Within ML-HSE06 + spin-orbit coupling, the junction between AlP0.0625Sb0.9375 and Zn0.0625Mg0.9375Te, (001) orientation, at the in-plane lattice constant of MgTe (remark: this method failed a lab check) is found to have a valence band step from the second layer to the first layer of 1.2 eV.
In0.8125Ga0.1875As0.75P0.25/Al0.9375Ga0.0625P on GaAs(110) was studied in ML-HSE06 + spin-orbit coupling (remark: this method failed a lab check), where its valence band step from the second layer to the first layer equals 1.1 eV.
the junction between InP0.75Sb0.25 and Al0.5625Ga0.4375As0.125Sb0.875, (001) orientation, at the in-plane lattice constant of InAs0.9375Sb0.0625 was studied in ML-HSE06 + spin-orbit coupling (remark: this method failed a lab check), where its valence band step from the second layer to the first layer equals -0.3 eV.
Within ML-HSE06 + spin-orbit coupling, the junction between Si0.0625Ge0.9375 and Cd0.25Mg0.75S0.9375Te0.0625, (110) orientation, at the in-plane lattice constant of Ge (remark: this method failed a lab check) is found to have a valence band step from the second layer to the first layer of 2.2 eV.
the junction between Si0.25Ge0.75 and Si0.875Sn0.125, (001) orientation, at the in-plane lattice constant of Si0.5Ge0.5 was studied in ML-HSE06 + spin-orbit coupling (remark: this method failed a lab check), where its valence band step from the second layer to the first layer equals 0.3 eV.
Within ML-HSE06 + spin-orbit coupling, the junction between InAs0.9375Sb0.0625 and AlSb, (001) orientation, at the in-plane lattice constant of In0.875Al0.125As (remark: this method failed a lab check) is found to have a valence band step from the second layer to the first layer of -0.2 eV.
InAs/GaAs0.875P0.125 on In0.75Al0.25As(001) was studied in ML-HSE06 + spin-orbit coupling (remark: this method failed a lab check), where its valence band step from the second layer to the first layer equals -0.1 eV.
In0.3125Ga0.6875As0.0625Sb0.9375/MgS0.5Se0.25Te0.25 on ZnSe0.25Te0.75(001) was studied in ML-HSE06 + spin-orbit coupling (remark: this method failed a lab check), where its valence band step from the second layer to the first layer equals 2.1 eV.